| crystal | space group | functional | elastic tensor component C66 [GPa] |
|---|---|---|---|
| Na2KF4 | P21/c, monoclinic | ML-r2SCAN meta-GGA | 18 |
| Ba4Ir3Pd6Pb8Se3 | P2/m | ML-r2SCAN+rVV10 | 28 |
| Cu3In3SiSe8 | P-4, tetragonal | ML-r2SCAN meta-GGA | 32 |
| Fr2Te2 | Pbam, orthorhombic | ML-r2SCAN+rVV10 | 9 |
| CdIn2Se2S2 | C2, monoclinic | ML-r2SCAN+rVV10 | 25 |
| Ti5Ir6Cu | Immm, orthorhombic | ML-r2SCAN meta-GGA | 121 |
| CaNi3Si2 | Imma, orthorhombic | ML-r2SCAN meta-GGA | 65 |
| Ca2RhPt3Si4 | P-4m2, tetragonal | ML-r2SCAN meta-GGA | 60 |
| Sr4LiAg6Pd8 | C2/m, monoclinic | ML-r2SCAN meta-GGA | 30 |
| Al2Zn3GaAg3Sn3 | P4/m, tetragonal | ML-r2SCAN meta-GGA | 16 |
| GdMn2Bi2 | P21/m, monoclinic | ML-r2SCAN meta-GGA | 27 |
| YCrB4 | Pbam, orthorhombic | ML-r2SCAN meta-GGA | 226 |